Neural-network predictions for real and hypothetical materials (not calculations).

1. NbAs(001) (I4₁md) on a CaI₂(0001) (P-3m1) substrate: ML-r2SCAN+rVV10 (remark: this method failed a lab check) work of separation (WoS) 0.61 J m⁻²
2. I4/mmm NbPd3(001) on P63/mmc BaAgP(10-10): ML-r2SCAN+rVV10 with HSE06 band edges (remark: this method failed a lab check) E_c − E_F at the interface 0.66 eV
3. AlCr8GaAg2Se16 (space group F-43m): ML-r2SCAN electron effective mass m* 0.257 m_e
4. Rb4CoIn3O8 (space group R-3m): ML-r2SCAN+rVV10 bulk modulus B 110 GPa
5. PdRh₅Sb (space group P4/mmm): ML-r2SCAN formation energy from the elements -0.02 eV atom⁻¹
6. amorphous Si₁₈.₂Al₉.₈Zr₇O₆₅: ML-r2SCAN+rVV10 (remark: a learned potential made the glass) formation energy relative to the pure elements -3.13 eV atom⁻¹
7. Ca₇Mg₂₁Mo₃C₉ (space group Cc), point defect Vac_C×, carbon chemical potential at its upper limit: ML-r2SCAN ΔE_f 1.41 eV
8. Cu₃GaS₄ (space group R3): ML-r2SCAN+D4 bulk modulus B 86 GPa